# Machine-learning estimates (not first-principles results)

With ML-r²SCAN+rVV10, we obtain for CdCs6GeS9V2 (P-1) a hole mass parallel to the c-axis of 17.4 m₀. With ML-r²SCAN+rVV10 shifted to the HSE06 gap, we obtain for (C6H6O2)(C10H2Tc4) (P-1) a refractive index in the long-wavelength limit of 2.45.